Estimates, from a fitted model

# ML-estimated atomic volume [Å³]
YbAs2H4NO7 | 11.48
Ca3(AlO3)P | 15.88
LaMoHO5 | 13.27
PS3 | 25.3
P2B2NiH6O12 | 9.00
potassium zinc oxide (K4ZnO3) | 19.72
zinc cobalt phosphide (Zn2Co12P7) | 11.48
Rb2TcBrO2F5 | 19.34
C4H8IO4S | 11.67
RbBiC4As4S4 | 24.0
lithium praseodymium osmium oxide (LiPr2OsO6) | 12.23
Sr3ZnNi2W2O12 | 11.93
AsI1.8Br0.2F6 | 19.82
Li2RuTeO6 | 10.37
rubidium terbium osmium oxide (RbTbOs2O6) | 13.05
Tl2MnCr2HO9 [P21/m] | 13.50
ZnAg3AsSe4 | 23.4
KCr4BiO14 | 15.38
Ba2Sn2H6C2S5 | 19.12
tin carbide (Sn2C) | 20.7
K3GeF7 | 15.53
calcium vanadium selenide (CaVSe3) | 22.4
KTiSe | 25.9
Ba3Sr2Al2In2IrClO13 | 15.20
KNaH2WO5 | 13.73
cesium cobalt chloride (CsCo3Cl7) | 24.7
cerium bromide (Ce2Br5) | 31.6
La2MoS2O10 | 13.73
gallium rhodium bromide (Ga3RhBr3) | 24.5
barium molybdenum oxide (BaMo6O8) | 12.72
cesium neodymium tungsten oxide (Cs3NdW3O12) | 18.28
AuC9O2Br2Cl5F2 | 18.95